Task: estimate the ML-r2SCAN+rVV10 result for the PdBi₂/1L-MoS₂ contact.
Answer: work of separation without relaxation 0.37 J/m²